Estimated by a model fitted to DFT

Formula  Symmetry  Case  Functional  Result
theta-Al2O3  -  C substituting for Al next to a N_i interstitial  ML-HSE06  complex binding energy with E_F at mid-gap 2.86 eV
4H-SiC  -  interstitial Cr in the first coordination shell of Cl on the C sublattice  estimated HSE06  energy gain upon Cl_C(-1) + Cr_i(0) → Cl_C–Cr_i(-1) 1.54 eV
monoclinic HfO2  P21/c  nearest-neighbor pair of substitutional tungsten on the hafnium sublattice and titanium replacing a hafnium atom  ML-HSE06  binding energy (attraction positive) for Ti_Hf(0) + W_Hf(+1) → Ti_Hf–W_Hf(+1) 0.1 eV
wurtzite AlN  -  Ba_Al substitution paired with scandium replacing an aluminum atom  ML-HSE06  binding energy (positive if they attract) (Ba_Al(0) + Sc_Al(0) → Ba_Al–Sc_Al(0)) 0.13 eV
α-quartz SiO2  P3221  nearest-neighbor pair of a N_i interstitial and an extra, interstitial H atom  estimated HSE06  binding energy in the neutral charge state 5.21 eV